Machine-learning estimates, not calculations

surrogate r2SCAN+rVV10 gives the R3̄m Y₂C(0001)/Fm3̄m LaSe(100) interface a W_sep of 1.2 J m-2.